At the ML model of a dielectric-dependent hybrid + spin-orbit coupling level, β-Ga2O3/β-AlGaO3, coherently strained to (−201)-oriented β-Al1.25In0.25Ga0.5O3 (remark: this method failed a lab check) shows a valence band offset ΔEv (positive if lower in β-AlGaO3) of 0.20 eV. At the ML-r2SCAN+rVV10 level, KLiTh2Ga2Cl12 (Pmc21) shows a modulus of elasticity in shear of 9.1 GPa. At the ML-r2SCAN level, melt-quenched amorphous Mo–Fe–Ti (51 at.% Mo, 29 at.% Fe and 20 at.% Ti) (remark: a learned potential made the glass) shows a ΔE_form of 0.20 eV/atom. At the ML-HSE06 + spin-orbit coupling level, Al0.8125In0.1875As/gallium arsenide, coherently strained to (110)-oriented In0.25Ga0.75As (remark: this method failed a lab check) shows a conduction band offset ΔEc (positive if lower in In0.1875Al0.8125As) of -0.51 eV.